ML estimates for materials that may not exist (not simulated directly).

Formula; Symmetry; System; Method; Remark; Result
HfPAlOxNy glass (Hf:P:Al = 70:23:7, O:N = 50:50); -; -; ML-r2SCAN; a learned potential made the glass; dielectric constant κ (static) 19
V7Tc7Ni3Al4As14; Amm2; -; ML-r2SCAN; -; compression modulus 159 GPa
Y4Ga2O9; P21/c; -; ML-r2SCAN, quasi-harmonic to first order; -; r²SCAN orientation-averaged coefficient of linear thermal expansion at 300 K 6 ppm/K
(010) RbNbWO5F2 surface; Pmn21; -; ML-r2SCAN+rVV10; -; ionization energy 5.3 eV
(131) Sc3Cu2Al4 surface; C2/m; -; ML-r2SCAN; -; E_vac − EF 3.9 eV
Ga3AlSb2As2; P2221; -; ML-HSE06; -; estimated Eg 1.1 eV
ZnIn2Ga2As4Te; P2/c; -; ML-HSE06; -; estimated Eg 0.8 eV
MnSc2(SO4)2Zn2; P-1; at T = 300 K; ML-r2SCAN+U; -; lattice thermal conductivity κ_pure of isotopically pure material 4 W/(m·K)
(150) SrLaAuTeSe2 surface; Cmcm; -; ML-RPBE; -; DFT-RPBE adsorption energy E_ads of H 0.8 eV
SrBiO2I; Pnma; -; ML-HSE06+D3; without LO-TO splitting; highest Γ-point phonon frequency 593 cm-1
Cu2B2Te3Se; C2; Be on the B site; ML-r2SCAN+rVV10 with HSE06 band edges; further charges may be stable; ε(−/0) − Ev 0.0 eV
Sr0.5Ca0.5HfO3/Ba0.5Sr0.5TiO3 on KTaO3(001); -; -; an ML model of a dielectric-dependent hybrid with spin–orbit coupling; this method failed a lab check; valence band offset ΔEv (positive if lower in Ba0.5Sr0.5TiO3) -0.8 eV